Estimated by a model fitted to DFT

| Formula | Space group | System | Functional | Migration barrier [eV] |
|---|---|---|---|---|
| ordered zinc-blende As$_{2}$GaIn | - | diffusion of interstitial W, neutral | ML-predicted r2SCAN | 0.75 |
| Ga2O3 | C2/m | Ta migration by the interstitial mechanism, β-phase, charge +1 | ML-HSE06 | 1.21 |
| zinc-blende ZnTe | - | V$_{Te}$-mediated Se$_{Te}$ diffusion, neutral | estimated r2SCAN | 1.98 |
| rhombohedral yttrium oxide fluoride | - | diffusion of interstitial Br, +3 charge state | surrogate r2SCAN | 1.78 |